ML-r2SCAN+rVV10 shifted to the HSE06 gap gives RbCu2Br2I (space group Cmcm) a predicted onset above band gap of 0.216 eV.